ML-r²SCAN+rVV10 predicts that the Tl (0001)/Sc₂Si₂O₇ (110) (thortveitite type) interface (remark: this method failed a lab check) has a work of separation of 0.4 J/m².
ML-r²SCAN+rVV10 gives the K (110)/TaN (001) (rock salt structure) interface (remark: this method failed a lab check) a work of separation of 0.6 J/m².
ML-r²SCAN+rVV10 predicts that Ga(010) on KMgF3(110) (cubic perovskite structure) (remark: this method failed a lab check) has a work of separation of 0.5 J/m².
ML-r²SCAN+rVV10 predicts that the Mo (110)/Pd₂Si (101̄1) (Fe2P type) interface (remark: this method failed a lab check) has a work of separation of 3.6 J/m².